CuGeP in Cc, #9, (11-1) surface plane | ML-RPBE | RPBE-calculated hydrogen adsorption energy ΔE_H*: -0.34 eV
Sr₇VCu₃₁O₃₁ in P4/nbm, #125, (001) surface plane | ML-RPBE | RPBE-calculated chlorine adsorption energy ΔE_Cl*: -1.19 eV
Sr₆ZnIn in I4/mmm, #139, (100) surface plane | ML-RPBE | RPBE-calculated hydrogen adsorption energy ΔE_H*: -0.57 eV
Sc₄Ru₃Ag in C222, #21, (001) surface plane | ML-r²SCAN | adsorption energy E_ads of F at the r2SCAN level: -2.65 eV